crystal  functional  density [g/cm³]
non-crystalline YSiOx (Y:Si = 83:17)  an ML model of a learned potential  4.71
non-crystalline As–Sb–Te–S (41 at.% As, 25 at.% Sb, 29 at.% Te and 5 at.% S)  an ML model of a learned potential  5.46
amorphous Te13Ga20Se55Si12  an ML model of a learned potential  4.22
non-crystalline Ga–Te–Se–S (14 at.% Ga, 32 at.% Te, 8 at.% Se and 46 at.% S)  an ML model of a learned potential  4.17
non-crystalline Si-Sc-O-N (cation ratio Si:Sc = 77:23, N/(N+O) = 0.36)  an ML model of a learned potential  2.85
amorphous Si69Au31 oxynitride with 13% N  an ML model of a learned potential  3.42
non-crystalline Si–Sb–Te–Se (20 at.% Si, 17 at.% Sb, 27 at.% Te and 36 at.% Se)  an ML model of a learned potential  4.31
non-crystalline Ge–Si–S (35 at.% Ge, 24 at.% Si and 41 at.% S)  an ML model of a learned potential  2.84
non-crystalline Ge–As–Sb–S (11 at.% Ge, 22 at.% As, 21 at.% Sb and 46 at.% S)  an ML model of a learned potential  3.85
non-crystalline Si-Ta-Y-O-N (cation ratio Si:Ta:Y = 59:25:16, N/(N+O) = 0.06)  an ML model of a learned potential  4.09
non-crystalline Au–As–Se (60 at.% Au, 24 at.% As and 16 at.% Se)  an ML model of a learned potential  5.32
amorphous Si56La39Sr5 oxide  an ML model of a learned potential  4.16
non-crystalline Si-La-Al-O-N (cation ratio Si:La:Al = 74:23:3, N/(N+O) = 0.31)  an ML model of a learned potential  3.65
amorphous Al71Ta29 oxide  an ML model of a learned potential  4.74
non-crystalline Mg₀.₄₆Si₀.₃₈Al₀.₁₆Ox  an ML model of a learned potential  2.68
non-crystalline Si₀.₅₆Sc₀.₂₈Sr₀.₁₆Ox  an ML model of a learned potential  3.05